# Properties predicted by machine learning

Crystal, Space group, Case, Functional, EA [eV]
tetragonal IrCa2O4(100) surface, P4_122, from the bulk band edges, ML-HSE06 hybrid DFT, 2.69
cubic ThTe2(331) surface, Fm-3m, from the bulk band edges, ML-HSE06 hybrid DFT, 4.11